ML-HSE06 + spin-orbit coupling predicts that the Al₀.₁₂₅Ga₀.₈₇₅As₀.₅₆₂₅Sb₀.₄₃₇₅/Al₀.₅₆₂₅Ga₀.₄₃₇₅As₀.₄₃₇₅Sb₀.₅₆₂₅ heterojunction on GaAs₀.₃₅₇Sb₀.₆₄₃(001) (remark: this method failed a lab check) has a VBO (first layer − the second layer) of 0.17 eV.
an ML model of the study of adsorption in HSE06 (starting from r2SCAN's structures) predicts that an ErCuAs₂(102) slab (P4/nmm, tetragonal) has a DFT-HSE06 adsorption energy of atomic hydrogen of -0.28 eV.
ML-r2SCAN+rVV10 predicts that C₁₃H₇Cl₃O₂ (P1̄, triclinic) has a formation energy from the elements of -0.15 eV/atom.
ML-r2SCAN gives Pt₇SnAs₂Te₂ (P1̄, triclinic) an estimated bandgap of 0.00 eV.
ML-r2SCAN gives Mg₆TaAg₉As₂O₁₈ (Pmc2₁, orthorhombic) an electron band mass of 0.47 m_e.
ML-r2SCAN+rVV10 with HSE06 band edges predicts that the PbSe(100) (Fm3̄m)/HgF₂(100) (Fm3̄m) interface has a VBO (film − the substrate) of 2.52 eV.
ML-HSE06 gives LiIn₂CrO₆ (P1, triclinic) an estimated bandgap of 1.89 eV.
ML-r2SCAN gives V4Mo3Ir (P4/mmm) a Drude plasma energy ħΩ_p of 4.95 eV.
ML-HSE06 gives KRbTlAlS₄ (C2/c, monoclinic) an estimated bandgap of 2.57 eV.
ML-r2SCAN+rVV10 predicts that amorphous H63Si11Sc14N12 at 2.296 g/cm³ (remark: a learned potential made the glass) has an E_form of -0.43 eV/atom.
ML-r2SCAN with hybrid band edges gives the interface between amorphous Hf₀.₆Ti₀.₄O₂ and SiGe (remark: a learned potential made the glass; this method failed a lab check) a CBO (insulator − the semiconductor) of 1.12 eV.
an ML model of a dielectric-dependent hybrid + spin-orbit coupling gives the LaScO₃/PbZr₀.₅Sn₀.₅O₃ heterojunction on Ba₀.₅Pb₀.₅Sn₀.₅Ti₀.₅O₃(001) (remark: this method failed a lab check) a CBO (second layer − the first layer) of -2.15 eV.
ML-PBEsol gives a Ti₄InGe₇(100) slab (I4̄m2, tetragonal) an E_surf of 1.33 J/m^2.
ML-G0W0 with spin-orbit coupling gives C₉H₁₄Br₂O₂ (P1̄, triclinic) an estimated bandgap of 6.81 eV.
ML-r2SCAN gives a film of Ag₃Au on amorphous SiO₂ (remark: a learned potential made the glass; this method failed a lab check) a metal gate effective work function of 4.06 eV.
ML-r2SCAN predicts that Ba₆PtAu₂S (R3, rhombohedral) has a formation energy from the elements of -0.96 eV/atom.